monolayer α-In2Se3 (octahedral In down) on CoSi2(110) / ML-r²SCAN+rVV10 / ideal work of separation (unrelaxed): 2.01 J m-2